Rough figures, taken from calculations and perturbed at random

monoclinic HfO₂, C_O-Zr_Hf by approximate hybrid DFT (HSE06) -> binding energy Eb (isolated defects minus complex) for C_O[3+] + Zr_Hf[0] -> (C_O–Zr_Hf)[3+] -0.05 eV